Calculated results with some random noise added

## Y3Al5O12 (Ia-3d), Cl migration by the vacancy mechanism, garnet, on O's site, paired with a vacancy of O, charge +1
approximate r2SCAN results
remark: At the highest saddle the closed shell isn't the lowest electronic state
diffusion barrier (in all three dimensions): 3.93 eV

## 4H-SiC (P63mc), Ge on the Si site next to a F interstitial
approximate HSE06 results
energy of the +1/-1 transition below the conduction band bottom: 2.43 eV

## rhombohedral LaAlO3 (R-3c), nearest-neighbor pair of a missing O atom and N at an O site
approximate HSE06 results
binding energy of the pair in charge state +1: 0.69 eV

## c-Si, Zn occupying one Si site adjacent to interstitial Fe
approximate HSE06 results
transition level above valence band (0/-1): 0.58 eV

## monoclinic HfO2, vacancy-assisted Ta on Hf sites (with V_Hf) with charge -3
approximate r2SCAN results
migration enthalpy (along [0 0 1]): 4.07 eV

## InP (F-43m), Zr migration by the vacancy mechanism, zinc-blende, on In's site, paired with a vacancy of In, charge -2
approximate r2SCAN results
hopping barrier for long-range diffusion (in all three dimensions): 1.53 eV

## wurtzite AlN, Zr-on-Al substitution as a nearest neighbour of Sc occupying one Al site
approximate HSE06 results
ε(+1/0) above the valence band maximum: 4.26 eV

## β-Ga2O3, C_O substitution next to substitutional Fe on the Ga sublattice
approximate HSE06 results
depth of the -1/-2 level below the CBM: 0.16 eV